Estimated by a model fitted to DFT

estimated r2SCAN+rVV10 gives a HfGe₂(010)/InAs(100) junction (remark: this method failed a lab check: work of separation) a work of separation of 1.7 J/m².

estimated r2SCAN+rVV10 predicts that a Sc₂O₂S(0001)/Pr₂O₂Te(101) junction has a work of separation of 0.5 J/m².

estimated r2SCAN+rVV10 predicts that an InNbO₄(110)/TlCl(110) junction has a work of separation of 0.8 J/m².

estimated r2SCAN+rVV10 predicts that a MnIr(112)/NaO(101̄0) junction (remark: this method failed a lab check: work of separation) has a work of separation of 2.8 J/m².

estimated r2SCAN+rVV10 predicts that a CoAl(110)/V(110) junction has a work of separation of 4.7 J/m².

estimated r2SCAN+rVV10 predicts that a Zr₅Al₃C(0001)/Y₅Si₃(0001) junction has a work of separation of 2.7 J/m².

estimated r2SCAN+rVV10 predicts that a Ni₃N(0001)/ZrPtGe(001) junction has a work of separation of 4 J/m².

estimated r2SCAN+rVV10 gives Fddd TiGe2(010) on F-43m AlSb(111)A (remark: this method failed a lab check: work of separation) a work of separation of 1.3 J/m².